Surrogate-model predictions

- monoclinic HfO2, nearest-neighbor Fe_Hf–I_O pair: ML-predicted HSE06 binding energy (neutral pair from neutral constituents, positive = bound) 5.42 eV
- θ-Al2O3 (#12), nearest-neighbor C_i–Na_i pair: surrogate HSE06 binding energy (neutral pair from neutral constituents, positive = bound) 2.81 eV
- Si, nearest-neighbor Cr_i–Cr_i pair: surrogate HSE06 binding energy (Fermi level at the valence band maximum, positive = bound) 0.21 eV
- 3C-SiC (F-43m), C on Si's site next to Sb on C's site: ML-estimated HSE06 binding energy (C_Si^{×} + Sb_C^{•} → (C_Si–Sb_C)^{•}, positive = bound) 1.55 eV
- alpha-quartz SiO2, nearest-neighbor B_Si–Cu_i pair: ML-predicted HSE06 binding energy (B_Si′ + Cu_i′ → (B_Si–Cu_i)′′, positive = bound) -0.35 eV
- β-Ga2O3, nearest-neighbor Li_Ga–Mn_i pair: ML-HSE06 binding energy (Li_Ga^{×} + Mn_i^{••} → (Li_Ga–Mn_i)^{••}, positive = bound) 2.95 eV
- GaN, nearest-neighbor F_N–V_N pair: ML-HSE06 binding energy (F_N^{••} + V_N^{•} → (F_N–V_N)^{•••}, positive = bound) -0.69 eV
- AlN, nearest-neighbor Fe_Al–V_N pair: ML-estimated HSE06 binding energy (Fermi level at the conduction band minimum, positive = bound) 1.28 eV